ML estimates for possibly hypothetical materials (not calculations).

Li3Nb3Pd4B20 (Imm2); ML-r2SCAN, quasi-harmonic to first order; direction-averaged linear expansion coefficient αL(300 K) computed with the r2SCAN functional 7 10⁻⁶/K
Sc2MoAl2 (P4/mbm); ML-r2SCAN, quasi-harmonic to first order; direction-averaged linear expansion coefficient αL(300 K) computed with the r2SCAN functional 10 10⁻⁶/K
Ti3CO3 (C2/m); ML-DFT (r2SCAN); mean linear CTE at 300 K 7 10⁻⁶/K
Fe2Nb3N (P4132, #213); ML-DFT (r2SCAN); mean linear CTE at 300 K 7 10⁻⁶/K
ordered GaAs0.25P0.75 (P-43m, #215); ML-r2SCAN, quasi-harmonic to first order; direction-averaged linear expansion coefficient αL(300 K) computed with the r2SCAN functional 6 10⁻⁶/K
Re2TaTi6 (I4/mmm, #139); ML-r2SCAN, quasi-harmonic to first order; direction-averaged linear expansion coefficient αL(300 K) computed with the r2SCAN functional 7 10⁻⁶/K
ordered ScSb0.75As0.25 (Cmmm, #65); ML-r2SCAN, quasi-harmonic to first order; direction-averaged linear expansion coefficient αL(300 K) computed with the r2SCAN functional 11 10⁻⁶/K
ThBiSb (I4/mmm); ML-r2SCAN, quasi-harmonic to first order; direction-averaged linear expansion coefficient αL(300 K) computed with the r2SCAN functional 11 10⁻⁶/K
Ni5Ga4Al2Mg (R-3m, #166); ML-r2SCAN, quasi-harmonic to first order; direction-averaged linear expansion coefficient αL(300 K) computed with the r2SCAN functional 13 10⁻⁶/K
V13Ni16 (I-43m); ML-r2SCAN, quasi-harmonic to first order; direction-averaged linear expansion coefficient αL(300 K) computed with the r2SCAN functional 9 10⁻⁶/K
Tl3Ca2US6 (C2/m); ML-r2SCAN+rVV10, quasi-harmonic to first order; direction-averaged linear expansion coefficient αL(300 K) computed with the r2SCAN functional 16 10⁻⁶/K
Lu2Si2O7 (C2/m); ML-r2SCAN, quasi-harmonic to first order; direction-averaged linear expansion coefficient αL(300 K) computed with the r2SCAN functional 2 10⁻⁶/K
ordered SeS2In0.5Al0.5 (I-4, #82); ML-r2SCAN+rVV10, quasi-harmonic to first order; direction-averaged linear expansion coefficient αL(300 K) computed with the r2SCAN functional 12 10⁻⁶/K
HfTa2NiAg2Ru2 (Pm); ML-r2SCAN, quasi-harmonic to first order; direction-averaged linear expansion coefficient αL(300 K) computed with the r2SCAN functional 9 10⁻⁶/K
AlCa2SbO6 (P21/c, #14); ML-DFT (r2SCAN); mean linear CTE at 300 K 8 10⁻⁶/K
HgGa2C2S6 (C2/m, #12); ML-r2SCAN+rVV10, quasi-harmonic to first order; direction-averaged linear expansion coefficient αL(300 K) computed with the r2SCAN functional 17 10⁻⁶/K